Output of a DFT surrogate for known or invented materials

According to ML-r2SCAN+rVV10, the (101̄0) surface plane of Ga3 Ta1 [P6₃/mmc, No. 194] has a work function of 4.48 eV.